Estimates, from a fitted model

-- ML-estimated coefficient of thermal conductivity of CuN$_2$ (P2$_1$/c, No. 14) is 9.3 W/(m K)
BaBe$_2$Sb$_2$, ML-estimated thermal conductivity: 2.70 W/(m K) (RT)
Inset: Sr$_4$GdBi$_3$O$_{10}$; ML-estimated total thermal conductivity = 1.21 W/mK.
SbCoNb: ML-estimated thermal conductivity = 18.8 W/(m K)
RT ML-estimated thermal conductivity of ZnIn$_2$GeSe$_6$: 0.84 W/(m K)